crystal; space group; case; theory; remark; result
monolayer MoSSe (S side down) on VTe2; -; -; ML-r²SCAN+rVV10; -; unrelaxed interfacial cleavage energy 0.3 J/m²
PbLa4S3; I4/mmm; -; ML-r²SCAN+rVV10, quasi-harmonic to first order; -; mean linear thermal expansion coefficient at 300 K from r2SCAN 11 ppm/°C
GaN(0001)/Mo interface; -; -; ML-DFT (r2SCAN); -; specific interface energy γi 1.6 J/m²
Na(110) on WSi2(001) (molybdenum disilicide structure); -; -; ML-r²SCAN+rVV10; this method failed a lab check; work of separation W_sep 1.5 J/m²
LaAlI3Cl3; P-1; -; ML-DFT (r2SCAN); -; estimated band-gap energy 3.2 eV
Rb2KScBr6; P2_1/c; -; ML-r²SCAN+rVV10; -; effective mass of a hole (m*h) 12 m_0
SrZr(AsO3)2; P31m; -; ML-DFT (r2SCAN); -; high-frequency dielectric constant ε∞ (r2SCAN) 3.5
Ca2NiSn3; Fmmm; -; ML-DFT (r2SCAN); -; ωp 3.2 eV
ZnSe/MgSSe (Se content 18.75%) interface on a (001) In0.875Al0.125P substrate; -; -; ML-HSE06 with spin–orbit coupling; this method failed a lab check; valence band offset Ev(ZnSe) − Ev(MgS0.8125Se0.1875) 1.3 eV
cubic NaBr(100) on cubic TiO2(111); -; -; ML-r²SCAN+rVV10; this method failed a lab check; work of separation W_sep 0.3 J/m²
In26Hf11.7O62.3 glass; -; -; ML-DFT (r2SCAN); a learned potential made the glass; static k value 17
RuCuAl; C2/m; -; ML-DFT (r2SCAN); -; G 85 GPa
stack of two AgC2S2O6F6 monolayers; -; -; ML-r²SCAN+rVV10; this method failed a lab check; ideal work of separation 0.16 J/m²
C13H18BrNO2; P-1; -; ML-hybrid DFT (HSE06); -; G 5 GPa
AgGaIrO6; P-31c; -; ML-DFT (r2SCAN); -; G 43 GPa
1L-PtSe2/IrO2(110) interface; -; -; ML-r²SCAN+rVV10; -; unrelaxed interfacial cleavage energy 0.8 J/m²
Ag (elemental silver); I4_1/amd; dilute-limit As incorporation; ML-DFT (r2SCAN); -; dissolution energy from the elemental solute 0.4 eV
RaSrMg2O2Se2; P3m1; chromium dopant on a magnesium site (CrMg); ML-r²SCAN with HSE06 band edges; further charges may be stable; ε(0/-) − Ev 3.2 eV
GaAl4P5; Imm2; O on Al's site; ML-hybrid DFT (HSE06); further charges may be stable; ε(+/0) − Ev 1.0 eV
In0.125Ga0.875As0.625Sb0.375/InGaAs (In content 81.25%) interface on a (001) InP substrate; -; -; ML-HSE06 with spin–orbit coupling; this method failed a lab check; valence band offset Ev(In0.125Ga0.875As0.625Sb0.375) − Ev(In0.8125Ga0.1875As) 0.3 eV
Al25.6Ti12O62.4 glass; -; -; ML-r²SCAN+rVV10; a learned potential made the glass; density ρ 3.5 g/cm3
Ba2GeO4 (barium orthogermanate); I4/mmm; -; ML-DFT (r2SCAN); -; bulk elastic modulus 110 GPa
P15.2Al8.7Ge4.5Zr3.9O67.7 glass; -; -; ML-r²SCAN with HSE06's shift; "a learned potential made the glass; this method failed a lab check"; estimated Tauc band gap 5.9 eV
SiSbTeS glass (atomic ratio Si:Sb:Te:S = 12:20:45:23); -; -; ML-hybrid DFT (HSE06); a learned potential made the glass; estimated band gap excluding tail states 1.7 eV